Surrogate-model predictions for real and hypothetical materials:

Calculations on glassy silver-antimony-sulfur (10 at.% Ag, 54 at.% Sb and 36 at.% S) with ML-DFT (r2SCAN) (remark: a learned potential made the glass) yield a static dielectric constant of 30.1. With ML-r²SCAN+rVV10, we obtain for As2 Mn1 Y6 (space group P-62m, no. 189) an E_form of -0.76 eV/atom. With ML-r²SCAN+U+rVV10, we obtain for Mg1 O3 (space group Aea2, no. 41) a bulk modulus of 93 GPa. With ML-r²SCAN+rVV10, we obtain for Cu3Au(111)/MoS2 monolayer an unrelaxed work of separation W_sep of 0.84 J m⁻². Calculations on Be2Al3Zn4N3O6 (space group Pnnn) with ML-hybrid DFT (HSE06) yield an estimated bandgap energy of 3.59 eV. With ML-DFT (r2SCAN), we obtain for SmScO3 (samarium scandate) (space group Ibca, no. 73) an effective mass of holes of 3.9 m₀. With ML-DFT (r2SCAN), we obtain for Al4 Au1 Co1 Cu2 (space group R-3m, no. 166) a plasma energy of 5.33 eV. Calculations on Cd(0001)/h-BN monolayer with ML-r²SCAN+rVV10 with HSE06 band edges (remark: this method failed a lab check) yield a barrier height ΦBn of 2.42 eV. With ML-DFT (r2SCAN), we obtain for Zr2Ca2Zn (space group I4/mmm) an estimated bandgap energy of 0.00 eV. With ML-r²SCAN+rVV10, we obtain for S2 Sr2 Te2 Zr1 (space group I4/mmm, no. 139) a modulus of rigidity (G) of 27.8 GPa. With ML-DFT (r2SCAN), we obtain for a neutral Zn vacancy in CuZnLi(PO4)3 (space group R3c) (Zn-rich) an energy of formation of 6.55 eV. With ML-r²SCAN+rVV10 with HSE06 band edges, we obtain for rock-salt KF(100) on top of tetragonal AlInAs2(100) [zincblende (110)], lattice match 2 a valence band offset ΔEv (positive if lower in AlInAs2) of -4.50 eV. Calculations on a two-layer BiTe2O5(OH) slab with ML-r²SCAN+rVV10 (remark: this method failed a lab check) yield an ideal work of separation of 0.411 J m⁻². With ML-r²SCAN+rVV10 with HSE06 band edges, we obtain for cubic RuSi(100) on top of rhombohedral Th3N4(0001) a valence band offset ΔEv (positive if lower in Th3N4) of 0.81 eV. With ML-hybrid DFT (HSE06), we obtain for C replacing Se in Mo2 Ru1 Se4 (space group P-1, no. 2) (remark: further charges may be stable) a (0/1+) defect level above the top of the valence band of 0.18 eV. Calculations on MnCu2(SeO4)4 (space group C2/m) (at 300 K) with ML-DFT (r2SCAN) yield an isotopically pure κph of 1.36 W/m-K. With ML-r²SCAN+rVV10, we obtain for Be1 Hg4 Se8 Zn3 (space group P-4, no. 81) a modulus of rigidity (G) of 21.7 GPa. Calculations on the (11-20) surface plane of Ba1 Pt1 Sr1 (space group R-3m, no. 166) with ML-RPBE yield a RPBE adsorption energy of H of -0.33 eV. Calculations on the β-Al0.5In0.5GaO3/β-(Al0.125Ga0.875)2O3 heterojunction, strained to β-Sc1.5In0.25Ga0.25O3 (−201) with an ML model of a dielectric-dependent hybrid+SOC (remark: this method failed a lab check) yield a valence band offset ΔEv (positive if lower in β-Al0.25Ga1.75O3) of 0.34 eV. Calculations on B3 Be1 Hf2 (space group P-6m2, no. 187) with ML-r²SCAN, quasi-harmonic to first order yield a r2SCAN-calculated average linear thermal expansivity at T = 300 K of 5.7 ×10⁻⁶ K⁻¹. With ML-hybrid DFT (HSE06), we obtain for Mg1 O6 P1 Sb1 (space group P-31c, no. 163) an estimated bandgap energy of 5.29 eV. With an ML model of a learned potential, we obtain for glassy arsenic-antimony-tellurium (22 at.% As, 20 at.% Sb and 58 at.% Te) a specific mass of 5.78 g/cm^3. Calculations on F6 Ra2 Sr1 (space group Immm, no. 71) with ML-DFT (r2SCAN) (remark: without LO-TO splitting) yield a highest Γ-point phonon frequency of 305 cm-1. Calculations on the (110) surface plane of Cd1 Mg4 Tl3 (space group P4/mmm, no. 123) with ML-DFT (r2SCAN) yield a work function φ of 3.82 eV.